crystal	method	interface energy [J/m²]
InGaP2(001) covered by PtZn	ML-r²SCAN	0.76
IrO2 on SiGe(110)	ML-r²SCAN	-4.89
Ge(110) covered by Zr5Si3	ML-r²SCAN	0.36
HfMo2 on BAs(001)	ML-r²SCAN	0.77
BAs(110) covered by ScAu	ML-r²SCAN	0.09
WGe2 on 6H-SiC(0001)	ML-r²SCAN	2.06
GaP(110) covered by Sc	ML-r²SCAN	-3.11
AlGaSb2(001) covered by Mo3Si	ML-r²SCAN	1.48